Calculated results with some random noise added

| Crystal | Space group | System | Theory | Remark | E_bind (positive means attraction) for (C_O–C_O) (q = +8) from C_O (q = +4) + C_O (q = +4) [eV] |
|---|---|---|---|---|---|
| monoclinic HfO2 | No. 14 | C–C defect pair (C_O–C_O) | approximate HSE06 | C_O–C_O(+8) may not be converged; the host may rearrange around C_O–C_O(+8); a level of C_O–C_O may be missing | -2.27 |